Within ML-r²SCAN+U and HSE06, LiCaUF8 (I-4) is found to have a static dielectric constant of 9.0.

Within ML-r²SCANh, Zn3ZrHf2N6 (Cmc21) is found to have a static dielectric constant of 26.5.

Within ML-r²SCAN, YAsO4 (I41/a) is found to have a static dielectric constant of 12.1.

Within ML-r²SCAN, BaInI2F (P2) is found to have a static dielectric constant of 14.5.

Y2RuHgO6 (R-3) was studied in ML-r²SCAN, where its static dielectric constant equals 22.0.

Na3LiCd4Ga2(PO4)6 (C2) was studied in ML-r²SCAN, where its static dielectric constant equals 9.8.

TiGeWO6 (Cmmm) was studied in ML-r²SCAN, with HSE06's ε∞, where its static dielectric constant equals 33.2.

BaScSe4 (R3) was studied in ML-r²SCAN and r²SCAN+rVV10, where its static dielectric constant equals 14.2.

Within ML-r²SCAN and r²SCAN+rVV10, ZnSc2SeS3 (P1) is found to have a static dielectric constant of 15.3.

Within ML-r²SCAN and HSE06, monoclinic Li2ZrF6 (P21/c) is found to have a static dielectric constant of 8.5.

Within ML-r²SCAN and r²SCAN+rVV10, ZrPoO4 (C2) is found to have a static dielectric constant of 40.0.

Within ML-r²SCAN and HSE06, K(O2)2 (P21/c) is found to have a static dielectric constant of 5.43.

ZrNiSn (F-43m) was studied in ML-r²SCAN, where its static dielectric constant equals 24.4.

La6MnSn2S14 (P-1) was studied in ML-r²SCAN and PBEsol+U, where its static dielectric constant equals 19.3.

Within ML-r²SCAN, Li8Zn3SiHgGe3S16 (Pmn21) is found to have a static dielectric constant of 8.4.

C4H6Ag2N6 (P21/c) was studied in ML-r²SCAN+U+rVV10 and HSE06, where its static dielectric constant equals 5.85.

Within ML-r²SCAN+U and HSE06, FeAlI6 (Cm) is found to have a static dielectric constant of 6.8.

Within ML-r²SCAN+rVV10 and HSE06, Na(Se2)2F2 (Pca21) is found to have a static dielectric constant of 8.4.

Within ML-r²SCAN and r²SCAN+rVV10, BeCa2As2 (P-3m1) is found to have a static dielectric constant of 14.7.

Within ML-r²SCAN, TlNb(PO4)2 (C2/m) is found to have a static dielectric constant of 16.3.

Be2BaS3 (Cmc21) was studied in ML-r²SCAN+rVV10, where its static dielectric constant equals 10.2.

AgMgGaTe3 (C222) was studied in ML-r²SCAN and r²SCAN+rVV10, where its static dielectric constant equals 10.0.

Ba3ZnSe4 (P63) was studied in ML-HSEsol, where its static dielectric constant equals 12.9.

LiCdGaS3 (Cm) was studied in ML-r²SCAN, where its static dielectric constant equals 8.1.